Surrogate-model predictions

{"compound": "film of Ru(0001) on Ta-ended TaB₂(0001)", "method": "ML-predicted r²SCAN+rVV10", "remark": "this method has passed no lab check, and failed one on pairs that react", "interfacial cleavage energy [J/m2]": 6.06}
{"compound": "P4₁2₁2 SiO₂(001)/P4̄2₁m AgYTe₂(100) interface", "method": "ML-predicted r²SCAN+rVV10", "work of separation (WoS) [J/m2]": 1.59}
{"compound": "Pcca BiGaO₃(001)/P4₂/nmc HfO₂(100) interface", "method": "ML-predicted r²SCAN+rVV10", "work of separation (WoS) [J/m2]": 1.68}
{"compound": "Fm3̄m VN(100)/P6₃/mmc Be(0001) interface", "method": "ML-predicted r²SCAN+rVV10", "work of separation (WoS) [J/m2]": 1.58}
{"compound": "Pm3̄m LaAlO₃(110)/Fddd RuAl₂(111) interface", "method": "ML-predicted r²SCAN+rVV10", "work of separation (WoS) [J/m2]": 1.43}
{"compound": "P63/mmc Ta4AlC3(0001) on P21/m V2O5(001)", "method": "ML-predicted r²SCAN+rVV10", "remark": "this method failed a lab check: work of separation", "work of separation (WoS) [J/m2]": 3.21}
{"compound": "I4₁/amd Sn(110)/P6₃/mmc Na₃P(0001) interface", "method": "ML-predicted r²SCAN+rVV10", "remark": "this method failed a lab check: work of separation", "work of separation (WoS) [J/m2]": 1.03}
{"compound": "P6₃/mmc NbSe₂(0001)/C2/m Nb₂Se(001) interface", "method": "ML-predicted r²SCAN+rVV10", "work of separation (WoS) [J/m2]": 0.92}